- rhombohedral K₅Zn₂Ga₃Cu₂Au₃ (R3̄m): ML-r²SCAN room-temperature resistivity 44.7 uOhm cm
- La8GeP5 (P63/m): ML-GGA-PBEsol room-temperature resistivity 152 uOhm cm
- orthorhombic GdCoGe (Pnma): ML-r²SCAN room-temperature resistivity 95 uOhm cm
- Sr2Ir3Pt3 (P3m1): ML-r²SCAN room-temperature resistivity 53 uOhm cm
- cubic ScNb₃C₃ (I4₁32): ML-r²SCAN room-temperature resistivity 63 uOhm cm
- hexagonal Mg₂Ga (P6̄2m): ML-PBEsol with spin–orbit coupling room-temperature resistivity 18.1 uOhm cm
- Gd2MgNi2 (P4/mbm): ML-r²SCAN room-temperature resistivity 42.3 uOhm cm
- tetragonal MoTc₂Si (P4₂/mmc): ML-r²SCAN room-temperature resistivity 50 uOhm cm
- tetragonal Ca₁₆Cu₈CN₇ (I4mm): ML-r²SCAN room-temperature resistivity 44.9 uOhm cm
- monoclinic Ag₃SbAu₂S₆ (C2/m): ML-r²SCAN room-temperature resistivity 74 uOhm cm
- tetragonal Hf₂ScTe₂ (I4/mmm): ML-r²SCAN room-temperature resistivity 47 uOhm cm
- orthorhombic DyGaB₄ (Cmmm): ML-r²SCAN room-temperature resistivity 13.1 uOhm cm
- NbSn (Pmn21): ML-PBEsol with spin–orbit coupling room-temperature resistivity 69 uOhm cm
- orthorhombic SrLaY₂Mg₃ (Pmn2₁): ML-r²SCAN room-temperature resistivity 104 uOhm cm
- tetragonal Zr₂Ni (I4/mcm): ML-PBEsol with spin–orbit coupling room-temperature resistivity 106 uOhm cm
- orthorhombic Rb₂CsCu₉Au₆ (Cmmm): ML-r²SCAN room-temperature resistivity 16.1 uOhm cm
- La3Y7Al2Sb12 (P-31m): ML-r²SCAN room-temperature resistivity 46.1 uOhm cm
- Ta2NbW5 (I4/mmm): ML-r²SCAN room-temperature resistivity 4.9 uOhm cm
- cubic FePdIrMg (F4̄3m): ML-PBEsol with spin–orbit coupling room-temperature resistivity 12.7 uOhm cm
- tetragonal Li₈Ga₇Cu₄ (P4/mmm): ML-r²SCAN room-temperature resistivity 10.9 uOhm cm
- tetragonal FeCo₄Ga₃ (P4/mmm): ML-r²SCAN room-temperature resistivity 11.0 uOhm cm
- monoclinic Mg₅AlZn₁₀Cu₂Sn (Pm): ML-r²SCAN room-temperature resistivity 13.6 uOhm cm
- monoclinic NbRh₄Zn₂Al (P2₁): ML-r²SCAN room-temperature resistivity 19.1 uOhm cm
- tetragonal La₂Th₃₁BPtN₂ (P4/mbm): ML-r²SCAN room-temperature resistivity 72 uOhm cm